According to ML-r2SCAN on a learned potential's paths, O migration by the vacancy mechanism in BeB2O4 (space group P21/c) (charge: -2, path: the easiest) has a migration barrier of 1.73 eV. At the ML model of a dielectric-dependent hybrid + SOC level, the Sr0.5Pb0.5Hf0.5Ti0.5O3/La0.5Bi0.5Sc0.5In0.5O3 heterojunction, pseudomorphic on Ba0.5Sr0.5HfO3(001) (remark: this method failed a lab check) shows an electron barrier from the first layer into the second of 0.50 eV. According to ML-r²SCAN, the Ga–N antisite pair in GaN (space group No. 186) (charge: 0) has an energy to exchange two nearby atoms of 13.83 eV. At the ML-r²SCAN level, Yb2Sc4Rh5 (space group No. 147) shows a plasma frequency of 2.56 eV. According to ML-r2SCAN+rVV10 with HSE06 band edges, a trigonal Sb2Te(0001)/wurtzite-derived Mg2PN3(100) stack (remark: this method failed a lab check) has an electron barrier of 4.29 eV. At the ML-r2SCAN+rVV10 level, Si2SnTe2Se7 (space group P1) shows a mean electron effective mass of 0.61 electron masses. According to ML-r2SCAN+rVV10, the (11-2) surface plane of KVCl6 (space group No. 15) has a surface energy of 0.20 J/m². According to ML-r2SCAN and HSE06, RbAgSe3 (space group No. 15) has a static dielectric constant of 9.9. According to ML-r2SCAN+rVV10, TlNbI2Br4 (space group No. 1) has a mean electron effective mass of 1.73 electron masses. At the ML-r2SCAN+rVV10 level, the tetragonal AlInP2(112) [zincblende (110)]/ilmenite-type CaSnO3(01-12) interface, lattice match 2 (remark: this method failed a lab check) shows a work of separation of 1.27 J/m². At the ML-RPBE level, the (111) surface plane of RuRh3 (space group No. 221) shows an adsorption energy of H by RPBE of -0.44 eV. At the ML-r²SCAN level, a neutral missing W atom (v_W) in ScGe4W5 (space group No. 6) (W-rich) shows a formation energy of 0.49 eV. According to an ML model of the study of adsorption in HSE06 (starting from r2SCAN+rVV10's structures), the (100) surface plane of SiP4S8 (space group No. 216) has an adsorption energy of S by HSE06 of 0.79 eV. According to ML-r2SCAN on a learned potential's paths, vanadium diffusing interstitially in Sr3VN3 (space group No. 63) (ion charge: 2, path: the easiest) has a migration barrier of 1.07 eV. According to ML-r2SCAN+rVV10, SeS3ClF3 (space group No. 2) has a mean electron effective mass of 2.33 electron masses. According to ML-r²SCAN, the (100) surface plane of Ni2HfF8 (space group No. 62) (from the bulk band edges) has an ionization potential of 8.58 eV. According to ML-r²SCAN, CaAg3Al3 (space group No. 11) has a formation energy of -0.20 eV per atom. According to ML-r2SCAN+rVV10 with HSE06 band edges, a D022 NbGa3(101)/cubic Sc2O3(110) stack (remark: this method failed a lab check) has an electron barrier of 1.68 eV. According to ML-r²SCAN, Dy3NiAlS7 (space group No. 173) has a hole mass of 2.63 m_e. At the ML-r²SCAN level, BeS2 (space group No. 205) shows a hole mass of 0.57 m_e. At the ML-r²SCAN level, LiMn2Al (space group No. 225) shows a resistivity at 300 K of 29.0 μΩ cm. At the ML-r²SCAN level, ordered Mg0.5Cd0.5GeP2 (space group No. 82) (at 300 K) shows an isotopically pure lattice thermal conductivity of 14.9 W/(m K). At the ML-HSE06 + SOC level, the GaSb0.3125As0.6875/Al0.8125In0.1875P heterojunction, pseudomorphic on ZnS0.375Te0.625(110) (remark: this method failed a lab check) shows an electron barrier from the first layer into the second of 0.08 eV. At the ML model of the study of a defect (r2SCAN+rVV10, against HSE06's band edges) level, the Li interstitial (Li_i) in ordered CuAlTe1.5Se0.5 (space group No. 31) (remark: further charges may be stable) shows a defect's formation energy in mid-gap, under the growth that favours it of 1.38 eV.